Estimates from a network trained on simulations for materials that may not exist.

AgAsO<sub>3</sub> [R-3c, rhombohedral] | ML-r2SCAN | c-axis hole mass m<sub>h</sub>,c 2.9 m0